Approximate values from a learned model for real and hypothetical materials (not first-principles results)

| formula | space group | theory | reflectance below the gap |
|---|---|---|---|
| GeTa(PO4)3 | R3c | ML-r²SCAN+U and HSE06 | 0.0629 |
| Sr3W2S9 | R-3c | ML-HSE06 | 0.182 |
| TaInCa2O6 | C2/m | ML-HSE06 | 0.107 |
| Ti4Ir3SrO12 | Pm | ML-PBEsol+U | 0.294 |